Values estimated by a neural network for possibly hypothetical materials (not calculations)

Compound & Space group & System & Theory & Remark & Result \\
\hline
Ag(001) in contact with NaCl(110) & - & - & ML-r²SCAN+rVV10 & this method failed a lab check & work of separation 0.5 J/m² \\
Ia-3 Sc$_2$O$_3$(110)/P6$_3$mc AlN(11-20) & - & - & ML-r²SCAN+rVV10 & this method failed a lab check & work of separation 2.1 J/m² \\
Na2Ca3Si3O10 & C2/c & at 300 K & ML-r2SCAN & - & lattice contribution to thermal conductivity in the isotopically pure limit 2.8 W/mK \\
rhombohedral AuPd$_3$Sr$_2$ & R-3m, no. 166 & - & ML-r2SCAN & - & K$_0$ 89 GPa \\
SrLaAgSe2S & Cmcm & Pr on Sr's site & ML-r²SCAN+rVV10 with HSE06 band edges & further charges may be stable; 4f levels left out & ε(1+/0) − E$_v$ 2.2 eV \\
a-Si-O-Ta (19 at.% O and 18 at.% Ta, balance Si, 2.331 g/cm3) & - & - & ML-r2SCAN & a learned potential made the glass & static dielectric constant 17 \\
interface between CuS and Ge(100) & - & - & ML-r²SCAN with HSE06 band edges & this method failed a lab check & n-type Schottky barrier 0.5 eV \\
monoclinic C$_2$H$_4$N$_4$Se & P2$_1$/c, no. 14 & - & ML-HSE06 & - & estimated band-gap energy 4.0 eV \\